Neural-network predictions

- melt-quenched amorphous Te-Se-As-Sb (30 at.% Se, 15 at.% As and 13 at.% Sb, balance Te): an ML model of a learned potential ρ 5.29 g cm⁻³
- amorphous As26Sb13Si13Se19Te29: an ML model of a learned potential ρ 4.69 g cm⁻³
- melt-quenched amorphous yttrium silicon titanium oxide (Y0.72Si0.24Ti0.04O1.64): an ML model of a learned potential ρ 4.54 g cm⁻³
- melt-quenched amorphous strontium tantalum oxide (Sr0.59Ta0.41O1.615): an ML model of a learned potential ρ 5.57 g cm⁻³
- melt-quenched amorphous SiTaON (20.1 at.% Si, 11.8 at.% Ta, 64.7 at.% O and 3.4 at.% N): an ML model of a learned potential ρ 4.02 g cm⁻³
- melt-quenched amorphous Si-S-Se-Ga (21 at.% S, 14 at.% Se and 3 at.% Ga, balance Si): an ML model of a learned potential ρ 3.02 g cm⁻³
- melt-quenched amorphous SiTaAlON (21.2 at.% Si, 8.8 at.% Ta, 5.3 at.% Al, 49.1 at.% O and 15.5 at.% N): an ML model of a learned potential ρ 3.94 g cm⁻³
- melt-quenched amorphous Se-Ge-Te (28 at.% Ge and 27 at.% Te, balance Se): an ML model of a learned potential ρ 4.50 g cm⁻³
- melt-quenched amorphous As-Se-Sb (42 at.% Se and 13 at.% Sb, balance As): an ML model of a learned potential ρ 4.60 g cm⁻³
- amorphous Si61Al26Sc13 oxide: an ML model of a learned potential ρ 2.47 g cm⁻³
- amorphous Se83Ta17 oxide: an ML model of a learned potential ρ 4.28 g cm⁻³
- amorphous Ge19S5Ga76: an ML model of a learned potential ρ 4.72 g cm⁻³